Properties predicted by machine learning for known or invented materials (not calculations).

ML-r2SCAN+rVV10 with HSE06 band edges run on P-31m Ta2N(10-10) on P4/nmm AgLaOS(001) (remark: this method failed a lab check) finished: n-type barrier height = 0.4 eV
ML-r2SCAN+rVV10 with HSE06 band edges run on Im-3m Fe(110) on P63mc AlN(0001)A (remark: this method failed a lab check) finished: n-type barrier height = 2.9 eV
ML-r2SCAN+rVV10 with HSE06 band edges run on P42/mnm TaO2(100) on I41/amd TiO2(101) (remark: this method failed a lab check) finished: n-type barrier height = 0.1 eV
ML-r2SCAN+rVV10 with HSE06 band edges run on Pnnm NiSb2(110) on P42/mnm ZnSb2O6(101), coincidence cell 2 (remark: this method failed a lab check) finished: n-type barrier height = -0.1 eV
ML-r2SCAN+rVV10 with HSE06 band edges run on P63/mcm Zr5Si3(10-10) on Fm-3m CaO(100) (remark: this method failed a lab check) finished: n-type barrier height = 1.0 eV
ML-r2SCAN+rVV10 with HSE06 band edges run on I4/mcm CuAl2(101) on P4/nmm SrHCl(001) (remark: this method failed a lab check) finished: n-type barrier height = 2.2 eV
ML-r2SCAN+rVV10 with HSE06 band edges run on P4/mmm TiAlN2(001) [rock salt (100)] on I4/mmm Ba2SnO4(001) (remark: this method failed a lab check) finished: n-type barrier height = 0.0 eV
ML-r2SCAN+rVV10 with HSE06 band edges run on P3112 V6C5(0001) on Fm-3m Rb2PtCl6(111) (remark: this method failed a lab check) finished: n-type barrier height = 0.6 eV